Values estimated by a neural network for known or invented materials (not calculations)

[ML-r²SCAN+rVV10] tetragonal Mg4Co3Te2Se2S2 [No. 121], T = 300 K: median group velocity of heat-carrying phonons = 2.17 km s⁻¹
[ML-DFT (r2SCAN)] Ta2Cu2BO7F3 [P-1], at 300 K: median group velocity of heat-carrying phonons = 2.66 km s⁻¹
[ML-DFT (r2SCAN)] monoclinic CaInGaO4 [No. 4], T = 300 K: median group velocity of heat-carrying phonons = 3.03 km s⁻¹
[ML-DFT (r2SCAN)] monoclinic Ca3InSnAsO8 [No. 4], T = 300 K: median group velocity of heat-carrying phonons = 2.82 km s⁻¹
[ML-r²SCAN+rVV10] TiAt2 [P-3m1], at 300 K: median group velocity of heat-carrying phonons = 1.217 km s⁻¹
[ML-DFT (r2SCAN)] rhombohedral ordered Zn0.5Cd0.5O [No. 166], T = 300 K: median group velocity of heat-carrying phonons = 2.83 km s⁻¹
[ML-r²SCAN+U] Mo(BF4)2 [C2/c], at 300 K: median group velocity of heat-carrying phonons = 1.82 km s⁻¹
[ML-DFT (r2SCAN)] monoclinic CsIn5S8 [No. 12], T = 300 K: median group velocity of heat-carrying phonons = 1.59 km s⁻¹
[ML-r²SCAN+rVV10] trigonal La2GeBr2 [No. 164], T = 300 K: median group velocity of heat-carrying phonons = 1.75 km s⁻¹
[ML-DFT (r2SCAN)] monoclinic RbCr3O5 [No. 12], T = 300 K: median group velocity of heat-carrying phonons = 3.37 km s⁻¹
[ML-DFT (r2SCAN)] BeZrO3 [P321], at 300 K: median group velocity of heat-carrying phonons = 4.07 km s⁻¹
[ML-DFT (r2SCAN)] MgHgSi2As4 [I-4], at 300 K: median group velocity of heat-carrying phonons = 1.97 km s⁻¹
[ML-DFT (r2SCAN)] triclinic Sr4Mn2As3N3 [No. 2], T = 300 K: median group velocity of heat-carrying phonons = 2.27 km s⁻¹
[ML-r²SCAN+U] SrMoRuO6 [P-31c], at 300 K: median group velocity of heat-carrying phonons = 2.58 km s⁻¹
[ML-r²SCAN+U] monoclinic Sr2NiTeO6 [No. 14], T = 300 K: median group velocity of heat-carrying phonons = 2.77 km s⁻¹
[ML-r²SCAN+U] monoclinic CrPdSbO6 [No. 15], T = 300 K: median group velocity of heat-carrying phonons = 3.64 km s⁻¹
[ML-DFT (r2SCAN)] triclinic LiInTeO4 [No. 2], T = 300 K: median group velocity of heat-carrying phonons = 2.48 km s⁻¹
[ML-DFT (r2SCAN)] orthorhombic Rb2LiAlP2 [No. 64], T = 300 K: median group velocity of heat-carrying phonons = 2.26 km s⁻¹
[ML-r²SCAN+rVV10] tetragonal AgAuAl2Te4 [No. 82], T = 300 K: median group velocity of heat-carrying phonons = 1.26 km s⁻¹
[ML-r²SCAN+rVV10] tetragonal Mg3SnO4 [No. 82], T = 300 K: median group velocity of heat-carrying phonons = 2.95 km s⁻¹
[ML-DFT (r2SCAN)] monoclinic LiSi2ErO6 [No. 15], T = 300 K: median group velocity of heat-carrying phonons = 3.13 km s⁻¹
[ML-DFT (r2SCAN)] NiAl6TiO12 [P-1], at 300 K: median group velocity of heat-carrying phonons = 5.34 km s⁻¹
[ML-r²SCAN+U] CdMnO(AsO4) [C2/c], at 300 K: median group velocity of heat-carrying phonons = 2.39 km s⁻¹
[ML-r²SCAN+U] FeZrO3 [C2/c], at 300 K: median group velocity of heat-carrying phonons = 3.19 km s⁻¹